Estimates from a network trained on simulations (not simulated directly):

## F6 K2 Ti1 (001) (space group P4₂/mnm), from the bulk band edges
ML-DFT (r2SCAN) results
VBM depth below vacuum: 7.68 eV

## Cl10 Cs1 Ir1 Rb5 Tl1 (space group P6₃/mmc)
ML-r²SCAN+rVV10 results
electron effective mass m*: 3.9 m_e

## Au3 Ni12 Y8 Zn1 (space group Pnna)
ML-DFT (r2SCAN) results
bulk elastic modulus: 108 GPa

## B2 P1 Rh5 Sc2 (space group P4/mbm)
ML-DFT (r2SCAN) results
elastic shear modulus: 101 GPa

## Ac3 In5 Li3 P1 S12 (space group Cmcm)
ML-DFT (r2SCAN) results
elastic shear modulus: 30.5 GPa

## β-Al₁.₅In₀.₅O₃/β-AlIn₀.₂₅Ga₀.₇₅O₃ (substrate: β-Al₂S₃(010))
an ML model of a dielectric-dependent hybrid+SOC results
remark: this method failed a lab check
conduction band discontinuity ΔEc (positive if higher in the second layer): -0.23 eV

## Cd₀.₈₁₂₅Mg₀.₁₈₇₅Se₀.₃₇₅Te₀.₆₂₅/Zn₀.₀₆₂₅Cd₀.₉₃₇₅Te (substrate: MgS₀.₃₁₂₅Te₀.₆₈₇₅(001))
ML-HSE06+SOC results
remark: this method failed a lab check
conduction band discontinuity ΔEc (positive if higher in the second layer): 0.21 eV

## AlGaN₂(010) [wurtzite (10-10)] with a Ru(101̄0) overlayer
ML-r²SCAN+rVV10 with HSE06 band edges results
remark: this method failed a lab check
n-SBH: 2.22 eV

## Si₀.₄₆₈₇₅Ge₀.₅₃₁₂₅/In₀.₁₈₇₅Al₀.₃₁₂₅Ga₀.₅As (substrate: AlAs₀.₆₈₇₅P₀.₃₁₂₅(001))
ML-HSE06+SOC results
remark: this method failed a lab check
conduction band discontinuity ΔEc (positive if higher in the second layer): 0.26 eV

## CsTa3In3Cu5O15 (space group R-3m)
ML-DFT (r2SCAN) results
elastic shear modulus: 50 GPa

## Ag1 Ba1 F5 (space group Immm)
ML-DFT (r2SCAN) results
ε∞: 3.09

## Cu1 Ir1 Ti6 V4 W3 (space group Amm2)
ML-DFT (r2SCAN) results
free-carrier plasma frequency: 2.74 eV

## Hf3Se2S4 (space group C2/m)
ML-DFT (r2SCAN) results
elastic shear modulus: 21.5 GPa

## PbHfO3/KTa0.5Nb0.5O3 on NdGaO3(001)
an ML model of a dielectric-dependent hybrid+SOC results
remark: this method failed a lab check
conduction band discontinuity ΔEc (positive if higher in the second layer): -0.79 eV

## amorphous 41.4Ga₂O₃–43.8SnO₂–14.8In₂O₃ (mol%)
ML-r²SCAN+rVV10 results
remark: a learned potential made the glass
energy of formation ΔEf: -1.88 eV per atom

## Hf1 In1 O6 Ta1 (space group P3̄1c)
ML-DFT (r2SCAN) results
effective mass of a hole (m*h): 2.77 m_e

## Sr₂TiO₄(001)/Au(111) interface
ML-r²SCAN+rVV10 results
remark: this method failed a lab check
work of separation: 0.82 J/m^2

## SGa6Al2 (space group P21/c)
ML-DFT (r2SCAN) results
free-carrier plasma frequency: 4.42 eV

## As1 La1 Ti1 (space group P4/nmm)
ML-hybrid DFT (HSE06) results
predicted bandgap: 0.00 eV

## Be1 C1 N2 (space group I4̄m2), Al at the Be position (AlBe)
ML-r²SCAN with HSE06 band edges results
remark: further charges may be stable
donor level (1+/0) above Ev: 3.12 eV

## Al3 Cr4 Ga1 O7 (space group P4/nmm)
ML-DFT (r2SCAN) results
formation enthalpy: -2.17 eV per atom

## Ta3Pd on amorphous ZrO2
ML-DFT (r2SCAN) results
remark: a learned potential made the glass
unrelaxed work of separation: 3.24 J/m^2

## Dy1 O3 Pr1 (space group Pnma)
ML-r²SCAN, quasi-harmonic to first order results
r²SCAN orientation-averaged coefficient of linear thermal expansion at room temperature: 8.0 ×10⁻⁶ K⁻¹

## Al0.5Ga0.5As/In0.3125Ga0.6875As0.8125P0.1875 on AlAs0.875Sb0.125(001)
ML-HSE06+SOC results
remark: this method failed a lab check
conduction band discontinuity ΔEc (positive if higher in the second layer): -0.59 eV